Calculated results with some random noise added

approximate hybrid DFT (HSE06) predicts that Ag on Cd's site next to In on Cd's site in zinc-blende CdTe (F-43m) has a binding energy of the complex (positive if bound) for neutral defects of 1.61 eV. approximate hybrid DFT (HSE06) gives a vacancy of O next to interstitial H in alpha-Al2O3 (R-3c) a transition level ε(-1/-3) measured from the VBM of 7.78 eV. approximate hybrid DFT (HSE06) gives the (Mg_Hf + F_O) complex in m-HfO2 (remark: the host may rearrange around F_O–Mg_Hf(+1)) a binding energy of the complex (positive if bound) for F_O^{+1} + Mg_Hf^{0} -> (F_O-Mg_Hf)^{+1} of 0.71 eV. approximate hybrid DFT (HSE06) predicts that C on Si's site next to interstitial F in alpha-quartz SiO2 (P3221) (remark: some electrons of C_Si–F_i(-3) may be the host's own; C_Si–F_i(-3) may not be converged; C_Si–F_i can rearrange into a lower defect; some electrons of C_Si(-2) may be the host's own; the host may rearrange around C_Si(-2); F_i can rearrange into a lower defect) has a binding energy of the complex (positive if bound) for C_Si^{-2} + F_i^{-1} -> (C_Si-F_i)^{-3} of -0.65 eV.